Machine-learning estimates, not calculations

{"compound": "VN (100) [Fm-3m] grown on AuSn4 (110) [Ccce]", "method": "estimated r²SCAN+rVV10", "separation work [J m⁻²]": 0.9}
{"compound": "Pm-3m ZrRu(100) on I4/mcm CoSn2(101)", "method": "estimated r²SCAN+rVV10", "separation work [J m⁻²]": 3.64}